Estimates for ideal, clean interfaces

- Pnma LaGaO3(001) on Pm-3m CsBr(110): surrogate r2SCAN+rVV10 work of separation 0.48 J/m²
- hexagonal BaAgP(10-10) deposited on monoclinic SrBi2O4(100): surrogate r2SCAN+rVV10 work of separation 0.36 J/m²
- hexagonal Nb2GaC(0001) deposited on tetragonal La2O2Te(102): surrogate r2SCAN+rVV10 (remark: this method failed a lab check: work of separation) work of separation 1.33 J/m²
- orthorhombic Ag5SbS4(010) deposited on rhombohedral RbTmS2(10-14): surrogate r2SCAN+rVV10 work of separation 0.58 J/m²
- Fm-3m SrTe(100) on P3221 SiO2(10-11): surrogate r2SCAN+rVV10 work of separation 1.34 J/m²
- cubic Mo3Ge(100) deposited on cubic FeSi(100): surrogate r2SCAN+rVV10 (remark: this method failed a lab check: work of separation) work of separation 4.18 J/m²
- I41/amd Sn(100) on Fddd TiSi2(111): surrogate r2SCAN+rVV10 work of separation 1.26 J/m²
- tetragonal Zr5Te4(100) deposited on tetragonal CuGaSe2(110): surrogate r2SCAN+rVV10 (remark: this method failed a lab check: work of separation) work of separation 0.9 J/m²
- R-3m B13C2(0001) on P63/mmc Ta4AlC3(0001): surrogate r2SCAN+rVV10 work of separation 5.26 J/m²
- Pnnm CuSe2(010) on C2/c SnNb2O6(100): surrogate r2SCAN+rVV10 (remark: this method failed a lab check: work of separation) work of separation 0.3 J/m²
- cubic YPt3(110) deposited on monoclinic Ni3Sn4(001): surrogate r2SCAN+rVV10 work of separation 3.38 J/m²
- orthorhombic CaTi2O4(001) deposited on orthorhombic ScAlO3(100): surrogate r2SCAN+rVV10 (remark: this method failed a lab check: work of separation) work of separation 1.59 J/m²
- hexagonal MoS2(0001) deposited on tetragonal BiOCl(001): surrogate r2SCAN+rVV10 work of separation 0.23 J/m²
- cubic CaS(100) deposited on perovskite NdScO3(101): surrogate r2SCAN+rVV10 work of separation 1.28 J/m²
- cubic ZrRh3(111) deposited on bcc Na(110): surrogate r2SCAN+rVV10 work of separation 1.51 J/m²
- tetragonal YSi2(103) deposited on D022 NbGa3(101): surrogate r2SCAN+rVV10 work of separation 2.39 J/m²